Estimated by a model fitted to DFT

ML-predicted hybrid DFT (HSE06) run on 4H-carborundum (P63mc), Pd-B pair (Pd_C–B_Si) finished: binding energy (positive if they attract) (B_Si(-1) + Pd_C(-1) → B_Si–Pd_C(-2)) = 0.64 eV
estimated hybrid DFT (HSE06) run on β-trisilicon tetranitride (P63/m), Y-Ga pair (Y_Si–Ga_N) finished: binding energy (positive if they attract) (Fermi level at mid-gap) = 0.44 eV
ML-predicted hybrid DFT (HSE06) run on ferroelectric orthorhombic hafnium dioxide, Si-Lu pair (Si_Hf–Lu_Hf) finished: binding energy (positive if they attract) (Fermi level at the host's own trapped hole's level) = 0.42 eV
ML-predicted hybrid DFT (HSE06) run on beta-gallia, P-Al pair (P_Ga–Al_Ga) finished: binding energy (positive if they attract) (Al_Ga(0) + P_Ga(0) → Al_Ga–P_Ga(0)) = 0.04 eV
surrogate hybrid DFT (HSE06) run on cuprite (dicopper oxide), H-Ag pair (H_i–Ag_Cu) finished: binding energy (positive if they attract) (Fermi level at mid-gap) = 0.22 eV
ML-estimated hybrid DFT (HSE06) run on CuAu-type InGaAs2, Y-Te pair (Y_In–Te_As), an ordered alloy finished: binding energy (positive if they attract) (between neutral defects) = 0.04 eV
ML-predicted hybrid DFT (HSE06) run on alpha-quartz SiO2 (P3221), C on Si's site next to I on O's site finished: binding energy (positive if they attract) (C_Si(+1) + I_O(+1) → C_Si–I_O(+2)) = 1.43 eV
estimated hybrid DFT (HSE06) run on wurtzite AlN (P63mc), S on N's site next to interstitial Ni finished: binding energy (positive if they attract) (S_N(+1) + Ni_i(+1) → S_N–Ni_i(+2)) = -0.57 eV
surrogate hybrid DFT (HSE06) run on zinc-blende AlAs (F-43m), P on As's site next to Ta on Al's site finished: binding energy (positive if they attract) (P_As(0) + Ta_Al(0) → P_As–Ta_Al(0)) = 0.26 eV
estimated hybrid DFT (HSE06) run on zinc-blende boron nitride, Zr-Ti pair (Zr_B–Ti_B) finished: binding energy (positive if they attract) (Ti_B(0) + Zr_B(+1) → Ti_B–Zr_B(+1)) = 0.68 eV
ML-hybrid DFT (HSE06) run on diamond cubic elemental silicon, H-Cl pair (H_i–Cl_i) finished: binding energy (positive if they attract) (Cl_i(+1) + H_i(-1) → Cl_i–H_i(0)) = 1.72 eV
estimated hybrid DFT (HSE06) run on HfZrO4 (hafnium zirconate) (Pc), S-Ga pair (S_O–Ga_Hf), an ordered alloy finished: binding energy (positive if they attract) (Ga_Hf(+1) + S_O(+6) → Ga_Hf–S_O(+7)) = 3.01 eV
ML-estimated hybrid DFT (HSE06) run on zinc-blende cadmium(II) telluride (F-43m), F-As pair (F_Te–As_Te) finished: binding energy (positive if they attract) (between neutral defects) = 1.8 eV
ML-estimated hybrid DFT (HSE06) run on alpha-aluminium oxide (R-3c), W-Sn pair (W_Al–Sn_Al) finished: binding energy (positive if they attract) (Sn_Al(+1) + W_Al(+3) → Sn_Al–W_Al(+4)) = -1.41 eV
surrogate hybrid DFT (HSE06) run on tetragonal germanium oxide, O-Co pair (O_i–Co_i) finished: binding energy (positive if they attract) (between neutral defects) = 2.3 eV
estimated hybrid DFT (HSE06) run on wurtzite gallium(III) nitride, Zn-Ge pair (Zn_Ga–Ge_Ga) finished: binding energy (positive if they attract) (Ge_Ga(+1) + Zn_Ga(-1) → Ge_Ga–Zn_Ga(0)) = 0.52 eV
ML-estimated hybrid DFT (HSE06) run on cubic yttrium(III) oxide (Ia-3), O-C pair (O_i–C_Y) finished: binding energy (positive if they attract) (C_Y(-3) + O_i(-2) → C_Y–O_i(-5)) = -1.08 eV
ML-hybrid DFT (HSE06) run on monoclinic zirconium oxide (P21/c), vacancy-C pair (V_O–C_Zr) finished: binding energy (positive if they attract) (C_Zr(-4) + v_O(0) → C_Zr–v_O(-4)) = 1.65 eV
ML-hybrid DFT (HSE06) run on rock-salt magnesia, F-vacancy pair (F_i–V_O) finished: binding energy (positive if they attract) (v_O(+2) + F_i(-1) → v_O–F_i(+1)) = 2.76 eV
ML-hybrid DFT (HSE06) run on diamond-cubic Ge (Fd-3m), Ga on Ge's site next to interstitial Fe finished: binding energy (positive if they attract) (between neutral defects) = 0.95 eV
surrogate hybrid DFT (HSE06) run on zinc-blende ZnS, vacancy-C pair (V_Zn–C_S) finished: binding energy (positive if they attract) (C_S(+2) + v_Zn(0) → C_S–v_Zn(+2)) = 3.07 eV
estimated hybrid DFT (HSE06) run on tungstenite (tungsten disulphide) (P63/mmc), O-Ti pair (O_i–Ti_W) finished: binding energy (positive if they attract) (Ti_W(-2) + O_i(0) → Ti_W–O_i(-2)) = 0.3 eV
estimated hybrid DFT (HSE06) run on antiferrodistortive strontium titanium oxide, P-Cu pair (P_Sr–Cu_Sr) finished: binding energy (positive if they attract) (Fermi level at the host's own trapped hole's level) = 0.42 eV
ML-predicted hybrid DFT (HSE06) run on cubic diamond (carbon), Se-Sb pair (Se_C–Sb_C) finished: binding energy (positive if they attract) (between neutral defects) = 0.01 eV
estimated hybrid DFT (HSE06) run on sinoite (disilicon dinitride oxide), Ga-As pair (Ga_O–As_Si) finished: binding energy (positive if they attract) (As_Si(+1) + Ga_O(-1) → As_Si–Ga_O(0)) = 2.7 eV
ML-estimated hybrid DFT (HSE06) run on rutile stannic oxide, S-B pair (S_O–B_Sn) finished: binding energy (positive if they attract) (Fermi level at the conduction band's bottom) = 1.11 eV
ML-hybrid DFT (HSE06) run on zinc-blende GaSb (F-43m), As on Ga's site next to P on Sb's site finished: binding energy (positive if they attract) (between neutral defects) = 0.34 eV
ML-predicted hybrid DFT (HSE06) run on anatase (titania), Li-S pair (Li_i–S_O) finished: binding energy (positive if they attract) (between neutral defects) = -0.01 eV